| crystal | space group | system | method | E_vac − E_VBM [eV] |
|---|---|---|---|---|
| V3Sb2I2Cl3O5 | P21 | (001) surface | ML-r2SCAN+D4 | 5.3 |
| Ga7Ti(BF4)8 | P1 | (110) surface | ML-DFT-r2SCAN | 5.5 |
| K3Gd3Mg3Cu6W5O28(001) slab | P-1, no. 2 | - | ML-DFT-r2SCAN | 3.1 |
| Rb4Fe2O5(110) slab | C2/c, no. 15 | - | ML-DFT-r2SCAN | 2.5 |
| RhAsSe(100) slab | P213, no. 198 | - | ML-DFT-r2SCAN | 5.1 |
| MgCdTe2(110) slab | I-42d, no. 122 | - | ML-DFT-r2SCAN | 5.9 |
| La3Cu7Ge2Se3O9(001) slab | P1, no. 1 | - | ML-DFT-r2SCAN | 5.1 |
| Ga5AsP4(510) slab | Cmc21, no. 36 | - | ML-DFT-r2SCAN | 5.5 |
| KCeAgS3(010) slab | Cmcm, no. 63 | - | ML-DFT-r2SCAN | 3.7 |
| Na10Cd3Hg2Se5S5(001) slab | P1, no. 1 | - | ML-r2SCAN+rVV10 | 4.4 |
| BaSrH4(010) slab | P21/c, no. 14 | - | ML-DFT-r2SCAN | 4.5 |
| Ca4FeNbO8(100) slab | P21/c, no. 14 | - | ML-DFT-r2SCAN | 4.2 |